Calculated results with some random noise added

approximate HSE06 gives substitutional N on the Se site adjacent to an extra H atom between lattice sites in zinc-blende ZnSe in F-43m a binding energy evaluated at the conduction band's bottom of 0.72 eV.